Machine-learning estimates, not calculations

1. Tl(0001)/LiYF4(101) (scheelite structure) stack: surrogate r²SCAN+rVV10 (remark: this method failed a lab check: a work of adhesion's change between two substrates) ideal work of separation 0.3 J m⁻²
2. P63/mcm Y5Ge3(10-10) on P-3m1 BaMg2As2(10-11): surrogate r²SCAN+rVV10 (remark: this method failed a lab check: work of separation) ideal work of separation 1.4 J m⁻²
3. Pm-3m CuAu3(100) on top of Cmcm Hf3AlN(001): surrogate r²SCAN+rVV10 ideal work of separation 3.7 J m⁻²
4. Al(111)/Mo-terminated Mo2B(001) (CuAl2 structure) stack: surrogate r²SCAN+rVV10 (remark: this method has passed no lab check, and failed one on pairs that react) ideal work of separation 4.2 J m⁻²